{"formula": "Tb2Pt2Pb", "sg": "P4/mbm, tetragonal", "xc": "ML-r²SCAN", "resistivity at 300 K [μΩ cm]": 26.9}